Every entry in this file is a machine-learned estimate of what the listed functional would return, not a calculated or measured result. Some random noise has been added.

As for CuAl2-type W2B(101) covered first with Cl at 0.62 monolayer coverage and then with AgMg(110) (remark: not checked against measurements), the relaxed adhesion energy (work per area to split the interface, minimized over which surface keeps the impurity) with surrogate r2SCAN comes out at 0.62 J/m2.
Here the relaxed separation work for Ti(0001) on CaF2(111) (fluorite structure) with 11.2 atoms/nm² of Mg where the two meet (remark: this method failed a lab check: a work of adhesion's change between two substrates) is given by surrogate r2SCAN+rVV10 as 0.6 J/m².
Question: For an overlayer of W(110) on polar orthorhombic hafnia-type ZrO2(110) with 8.1e14 O atoms per square centimetre at the buried interface (remark: not checked against measurements), what is the relaxed work of separation (cost per unit area of detaching the film, with the impurity on the more favourable face) in surrogate r2SCAN? Answer: 1.1 J/m2.
In surrogate r2SCAN+rVV10, the impurity-modified work of separation associated with Mo-ended cubic perovskite-type SrMoO3(001) coated with Sb(0001), with 1.57 ML of N at the boundary (remark: this method has passed no lab check, and failed one on pairs that react) is 0.4 J/m2.
For the relaxed work of separation (impurity left on the energetically preferred surface) for an interface holding 12.4 S atoms per square nanometre between Ag(111) and rock salt-type ZrN(001) (remark: not checked against measurements), the surrogate r2SCAN value is 0.70 J/m².
Density functional theory with surrogate r2SCAN+rVV10 puts the relaxed work of separation for the interface between Pd(111) and anti-CdI2-type Ta2C(01-12) containing 0.43 ML of Zr (remark: this method has passed no lab check, and failed one on pairs that react) at about 3.7 J/m2.
The relaxed work of separation (cost per unit area of detaching the film, with the impurity on the more favourable face) that surrogate r2SCAN+rVV10 assigns to the Au(111)/B-ended NbB2(0001) (aluminium diboride structure) interface after the addition of an amount of C equivalent to 1/2 ML (remark: this method has passed no lab check, and failed one on pairs that react) is about 0.7 J/m².
In this work, the relaxed adhesion energy (work per area to split the interface, minimized over which surface keeps the impurity) for the Ag(001)/rutile-type IrO2(100) stack with an amount of C equivalent to 0.20 ML between the layers (remark: this method has passed no lab check, and failed one on pairs that react) at the surrogate r2SCAN+rVV10 level is 1.39 J/m2.
